Formula	Method	Remark	Hole barrier from the first layer into the second [eV]
interface of In$_{0.4375}$Al$_{0.5}$Ga$_{0.0625}$P with Zn$_{0.75}$Cd$_{0.25}$S$_{0.8125}$Te$_{0.1875}$ on a (001) Al$_{0.5}$Ga$_{0.5}$P substrate	ML-HSE06 + spin-orbit coupling	this method failed a lab check	0.12